Q: What does ML-r2SCAN+rVV10 give for orthorhombic antimony telluride (Pnma, orthorhombic)?
A: The lattice vibrational free energy at 200 K is -27.9 meV/atom.

Q: What does ML-r2SCAN meta-GGA give for apatite-type Ba$_5$Re$_3$O$_{15}$I?
A: The lattice vibrational free energy at 200 K is 39.9 meV/atom.